Learned estimates of DFT results for real and hypothetical materials:

Calculations on a neutral tin vacancy in SrLa₂SnO₆ (space group R3) (at the Sn-rich extreme) with ML-r2SCAN yield a defect formation enthalpy ΔHf of 9.78 eV.
With ML-r2SCAN, we obtain for a neutral tungsten vacancy in Hf₂Tc₁₀Sb₂₅W₃ (space group Cc) (at the W-rich extreme) a defect formation enthalpy ΔHf of 1.02 eV.
Calculations on a neutral tin vacancy in LaPtSn (space group P6̄2m) (at the Sn-rich extreme) with ML-r2SCAN yield a defect formation enthalpy ΔHf of 2.19 eV.
Calculations on a neutral nitrogen vacancy in AlFe₃N₄ (space group P2₁3) (at the N-rich extreme) with ML-r2SCAN yield a defect formation enthalpy ΔHf of 1.66 eV.